Estimated by a model fitted to DFT

Crystal & Method & Remark & Work of separation [J/m²] \\
\hline
film of potassium tetrachloropalladate(II) (100) on Cs$_{2}$Se$_{3}$(110) & surrogate r²SCAN+rVV10 & - & 0.4 \\
film of Sr$_{3}$P$_{4}$(010) on BaMg$_{2}$P$_{2}$(0001) & surrogate r²SCAN+rVV10 & - & 0.71 \\
R-3m KYS2(0001) on R-3m KErS2(0001) & surrogate r²SCAN+rVV10 & - & 1.38 \\
film of SrMg$_{2}$As$_{2}$(10$\bar{1}$1) on RbTbSe$_{2}$(10$\bar{1}$1) & surrogate r²SCAN+rVV10 & - & 0.65 \\
film of SrHg(100) on ruthenium(0001) & surrogate r²SCAN+rVV10 & - & 2.44 \\
film of pentatantalum trisilicide (110) on HgCdO$_{2}$(11$\bar{1}$) & surrogate r²SCAN+rVV10 & this method failed a lab check: work of separation & 3.75 \\
film of cesium oxide (0001) on rubidium azide (112) & surrogate r²SCAN+rVV10 & - & 0.24 \\
film of manganese telluride (0001) on hexagonal cadmium sulfide (11$\bar{2}$0) & surrogate r²SCAN+rVV10 & - & 0.44 \\
film of Ru$_{2}$B$_{3}$(10$\bar{1}$0) on tungsten diselenide (0001) & surrogate r²SCAN+rVV10 & this method failed a lab check: work of separation & 0.96 \\
film of hafnium diboride (10$\bar{1}$1) on nickel carbide (01$\bar{1}$2) & surrogate r²SCAN+rVV10 & - & 4.3 \\
film of Li$_{2}$CeP$_{2}$(0001) on hexagonal molybdenum ditelluride (0001) & surrogate r²SCAN+rVV10 & - & 0.37 \\
film of KDyS$_{2}$(10$\bar{1}$4) on Ba$_{3}$TiS$_{5}$(001) & surrogate r²SCAN+rVV10 & - & 0.66 \\